These calculated values have been blurred a little, so none is exact

Q: What does approximate HSE06 give for substitutional F on the O site immediately neighbouring Lu occupying one Hf site in monoclinic HfO2?
A: The thermodynamic 0/-1 level above the valence band is 5.39 eV.